Estimates, from a fitted model

compound | ML-estimated phonon thermal conductivity [W/m·K]
RbNiSb, 1.89
SnS1.92Se0.08, 5.1
Gd4NiZn, 1.62
Cr2Si, 11.9
HfAu0.26Al1.74, 5.6
Ag0.01Bi0.04Sb1.96TeSe2, 0.72
Cu0.002Ag0.008Bi2S3, 0.99
As2HfMn, 5.0
LiLuSn, 5.3
PrRhBi, 2.00
cubic NbNiSn (F-43m), 4.94
GeBi3CrTe7, 0.59
Pt0.995Ni0.005As2, 19.4
GdMn3Ge2, 4.93
cubic Nb0.86CoSb0.96P0.04 (F-43m), 4.28
LaMg3P3, 3.80